1. TaPO5 (Ama2), (031) surface: ML-r²SCAN offset of occupied surface levels above the VB edge 1.32 eV
2. Sc-Co-Zn compound ScCo2Zn5 (Immm, no. 71): ML-r²SCAN reflectance at 550 nm 61.6 %
3. zirconium triselenide (ZrSe3) (P2_1/m, no. 11), at 300 K: ML-r2SCAN+rVV10 lattice component of thermal diffusivity 2.81 mm²/s
4. Mg3 Pr2 Sb6 Sn3 Zn17 (P4/mmm, no. 123): ML-r²SCAN unscreened Drude ħω_p 3.36 eV